ML estimates for real and hypothetical materials (not simulated directly)

Formula  Theory  Remark  Electron barrier [eV]
TiW (100) [bcc (100)]/Sr<sub>3</sub>P<sub>2</sub>O<sub>8</sub> (0001) contact  ML-r2SCAN+rVV10 with HSE06 band edges  this method failed a lab check  2.32
I41/amd YSi2(101) on F-43m GaN(110)  ML-r2SCAN+rVV10 with HSE06 band edges  this method failed a lab check  0.75
ZrIr<sub>3</sub> (110)/MgBr<sub>2</sub> (0001) contact  ML-r2SCAN+rVV10 with HSE06 band edges  this method failed a lab check  1.07
Ni<sub>3</sub>Sn<sub>4</sub> (100)/SrBi<sub>2</sub>Ta<sub>2</sub>O<sub>9</sub> (100) contact  ML-r2SCAN+rVV10 with HSE06 band edges  this method failed a lab check  0.74
NiSi<sub>2</sub> (111)/ZnAs (010) contact  ML-r2SCAN+rVV10 with HSE06 band edges  this method failed a lab check  0.76
Fm-3m Pt(100) on Pm-3m KNiF3(100)  ML-r2SCAN+rVV10 with HSE06 band edges  this method failed a lab check  3.63
LaS (100)/SrTe (100) contact  ML-r2SCAN+rVV10 with HSE06 band edges  this method failed a lab check  0.09
In (101)/Mg<sub>3</sub>Nb<sub>6</sub>O<sub>11</sub> (11-20) contact  ML-r2SCAN+rVV10 with HSE06 band edges  this method failed a lab check  0.51